Compound; Symmetry; Method; Remark; Highest phonon wavenumber at q = 0 (without LO–TO splitting) [cm⁻¹]
Nb3AsS6; P6322; ML-DFT-r2SCAN; without LO-TO splitting; 404